{"compound": "RbTi10O4Br8", "space_group": "P21/m", "method": "ML-DFT-r2SCAN", "ΔEf [eV atom⁻¹]": -1.78}
{"compound": "RbSr8Ta3O15", "space_group": "P4/mnc", "method": "ML-DFT-r2SCAN", "ΔEf [eV atom⁻¹]": -3.03}
{"compound": "C10H10Br2I2O3", "space_group": "P-1", "method": "ML-r2SCAN+rVV10", "ΔEf [eV atom⁻¹]": -0.19}
{"compound": "Sn4Pt2Pd3", "space_group": "P3m1, #156", "method": "ML-DFT-r2SCAN", "ΔEf [eV atom⁻¹]": -0.51}
{"compound": "Cu5Ni4Al", "space_group": "P4/m", "method": "ML-DFT-r2SCAN", "ΔEf [eV atom⁻¹]": -0.11}
{"compound": "Pt3Nb2Ta", "space_group": "Pmma, #51", "method": "ML-DFT-r2SCAN", "ΔEf [eV atom⁻¹]": -0.69}
{"compound": "Cd3Sb2S", "space_group": "P-6m2, #187", "method": "ML-rev-vdW-DF2", "ΔEf [eV atom⁻¹]": -0.11}
{"compound": "Bi3Sn", "space_group": "P2_1/m, #11", "method": "ML-optB86b-vdW", "ΔEf [eV atom⁻¹]": 0.06}
{"compound": "Mg2Li7", "space_group": "P-31m, #162", "method": "ML-DFT-r2SCAN", "ΔEf [eV atom⁻¹]": 0.00}
{"compound": "Mg24B8N31F", "space_group": "P1, #1", "method": "ML-DFT-HSE06", "ΔEf [eV atom⁻¹]": -0.84}
{"compound": "NiBi3Mg4O12", "space_group": "Im-3m, #229", "method": "ML-r2SCAN+U", "ΔEf [eV atom⁻¹]": -1.74}
{"compound": "HgSn2MgSr3P18", "space_group": "P-1, #2", "method": "ML-r2SCANh", "ΔEf [eV atom⁻¹]": -0.44}
{"compound": "Ni2Be7Tb35AsS30", "space_group": "Cm, #8", "method": "ML-r2SCAN+rVV10", "ΔEf [eV atom⁻¹]": -1.92}
{"compound": "Pt2Ir5", "space_group": "Im-3m, #229", "method": "ML-DFT-r2SCAN", "ΔEf [eV atom⁻¹]": 0.08}
{"compound": "Sn4Au2Co", "space_group": "C2/m, #12", "method": "ML-DFT-r2SCAN", "ΔEf [eV atom⁻¹]": -0.04}
{"compound": "Au3Pt4Pd21Ti3", "space_group": "I4/mmm, #139", "method": "ML-revTPSS", "ΔEf [eV atom⁻¹]": -0.33}
{"compound": "Ni6Fe5Si", "space_group": "Pmmm, #47", "method": "ML-DFT-r2SCAN", "ΔEf [eV atom⁻¹]": -0.17}
{"compound": "BiY3O8", "space_group": "R-3m", "method": "ML-r2SCAN+U+rVV10", "ΔEf [eV atom⁻¹]": -2.69}
{"compound": "LiNpO4", "space_group": "C2/m", "method": "ML-r2SCAN+U", "ΔEf [eV atom⁻¹]": -2.52}
{"compound": "Fr8Hf4BiSb3", "space_group": "P-43m", "method": "ML-r2SCAN+rVV10", "ΔEf [eV atom⁻¹]": -0.29}
{"compound": "La4Zr7Ge7Rh15", "space_group": "P21/c", "method": "ML-DFT-r2SCAN", "ΔEf [eV atom⁻¹]": -0.95}
{"compound": "Mg3SrSi4O12", "space_group": "C2, #5", "method": "ML-DFT-r2SCAN", "ΔEf [eV atom⁻¹]": -3.11}
{"compound": "silicon(IV) chloride", "space_group": "C2/m, #12", "method": "ML-rev-vdW-DF2", "ΔEf [eV atom⁻¹]": -1.34}
{"compound": "TiBiS2", "space_group": "R-3m, #166", "method": "ML-DFT-r2SCAN", "ΔEf [eV atom⁻¹]": -1.10}